Surrogate-model predictions

## C15 MgCu2(111)/hexagonal Tb(10-11) stack
ML-predicted r²SCAN+rVV10 results
W_sep: 2.9 J m-2

## kesterite Cu2ZnGeTe4(100)/rock-salt MgO(100) stack
ML-predicted r²SCAN+rVV10 results
W_sep: 0.2 J m-2

## hexagonal Tm(0001)/hexagonal Ti(0001) stack
ML-predicted r²SCAN+rVV10 results
W_sep: 3.2 J m-2

## monoclinic LaTaO4(001)/mullite-type Bi2Al4O9(010) stack
ML-predicted r²SCAN+rVV10 results
W_sep: 1 J m-2

## β-ThCl4(100)/cubic Cu3NbS4(110) stack
ML-predicted r²SCAN+rVV10 results
W_sep: 0.5 J m-2

## hexagonal NbB2(0001)/cubic Mg2Sn(111) stack
ML-predicted r²SCAN+rVV10 results
remark: this method failed a lab check: work of separation
W_sep: 2.2 J m-2

## hexagonal YCu5(0001)/tetragonal AlInAs2(001) [zincblende (100)] stack
ML-predicted r²SCAN+rVV10 results
remark: this method failed a lab check: work of separation
W_sep: 1.8 J m-2

## fcc Au(111)/tetragonal Mn2Au(001) stack
ML-predicted r²SCAN+rVV10 results
W_sep: 2.9 J m-2

## tetragonal TiAl(101)/hexagonal Be(10-10) stack
ML-predicted r²SCAN+rVV10 results
W_sep: 3.4 J m-2

## orthorhombic Sc2Te3(001)/rhombohedral NaTmS2(10-14) stack
ML-predicted r²SCAN+rVV10 results
W_sep: 0.5 J m-2

## Ce(001)/lithium niobate-structured LiTaO3(10−10) interface
ML-predicted r²SCAN+rVV10 results
remark: this method failed a lab check: a work of adhesion's change between two substrates
W_sep: 1.8 J m-2

## P63/mmc Sr(10-11) on P4/nmm ThOTe(001)
ML-predicted r²SCAN+rVV10 results
remark: this method failed a lab check: work of separation
W_sep: 1 J m-2

## CsCl-type PrHg(110)/perovskite CaSnO3(100) stack
ML-predicted r²SCAN+rVV10 results
remark: this method failed a lab check: work of separation
W_sep: 2.3 J m-2

## hexagonal ScB2(11-20)/orthorhombic antiperovskite Ba3GeO(010) stack
ML-predicted r²SCAN+rVV10 results
remark: this method failed a lab check: work of separation
W_sep: 1.4 J m-2

## P213 CoSi(100) on P42/mnm TiO2(100)
ML-predicted r²SCAN+rVV10 results
remark: this method failed a lab check: work of separation
W_sep: 1 J m-2

## Cu3Au-type PaIr3(110)/cubic ScPt3(100) stack
ML-predicted r²SCAN+rVV10 results
W_sep: 4.3 J m-2

## cubic LaPb3(110)/tetragonal Nb3Si2(110) stack
ML-predicted r²SCAN+rVV10 results
W_sep: 2.6 J m-2

## orthorhombic OsP2(010)/monoclinic ZrS3(001) stack
ML-predicted r²SCAN+rVV10 results
W_sep: 0.5 J m-2

## cubic YPt3(100)/orthorhombic FeAl3Si2(001) stack
ML-predicted r²SCAN+rVV10 results
W_sep: 5.3 J m-2

## hexagonal Nb3S4(10-10)/tetragonal ZrSiS(001) stack
ML-predicted r²SCAN+rVV10 results
W_sep: 1.1 J m-2

## B2 HoRh(110)/tetragonal Ti5Si4(101) stack
ML-predicted r²SCAN+rVV10 results
W_sep: 3.1 J m-2

## Nb(110)/Pt-terminated delafossite-structured PtCoO2(0001) interface
ML-predicted r²SCAN+rVV10 results
remark: this method has passed no lab check, and failed one on pairs that react
W_sep: 6.7 J m-2

## Cmcm Pd3Te2(010) on Fd-3m Ge(110)
ML-predicted r²SCAN+rVV10 results
remark: this method failed a lab check: work of separation
W_sep: 1.8 J m-2

## rhombohedral Ni3Se2(01-12)/monoclinic As2Se3(010) stack
ML-predicted r²SCAN+rVV10 results
remark: this method failed a lab check: work of separation
W_sep: 0.5 J m-2